Estimates for ideal, clean interfaces

With ML-predicted r²SCAN+rVV10, we obtain for P-3m1 ZrTe<sub>2</sub>(0001)/R-3 CrCl<sub>3</sub>(0001) (remark: this method failed a lab check: work of separation) an ideal work of separation of 0.22 J/m². With ML-predicted r²SCAN+rVV10, we obtain for Fm-3m LaH<sub>2</sub>(111)/P3<sub>1</sub>21 BeF<sub>2</sub>(10-10) (remark: this method failed a lab check: work of separation) an ideal work of separation of 0.86 J/m². With ML-predicted r²SCAN+rVV10, we obtain for Fd-3m Co3O4(100) on I-42d AgGaS2(101) an ideal work of separation of 1.76 J/m². With ML-predicted r²SCAN+rVV10, we obtain for Im-3m Cr(100)/R-3m KDyS<sub>2</sub>(0001) (remark: this method failed a lab check: work of separation) an ideal work of separation of 0.29 J/m². With ML-predicted r²SCAN+rVV10, we obtain for Pm-3n V3Sn(111) on R-3m GaGeTe(0001) (remark: this method failed a lab check: work of separation) an ideal work of separation of 1.68 J/m². With ML-predicted r²SCAN+rVV10, we obtain for Fm-3m Pd(111) on P63mc CdSe(10-10) (remark: this method failed a lab check: work of separation) an ideal work of separation of 1.61 J/m². With ML-predicted r²SCAN+rVV10, we obtain for P63/mmc Nb2GaC(10-10) on R-3m PtCoO2(01-12) an ideal work of separation of 2.21 J/m². Calculations on Ibam Ti<sub>6</sub>Ge<sub>5</sub>(010)/P-3m1 La<sub>2</sub>O<sub>2</sub>S(01-11) with ML-predicted r²SCAN+rVV10 (remark: this method failed a lab check: work of separation) yield an ideal work of separation of 1.05 J/m².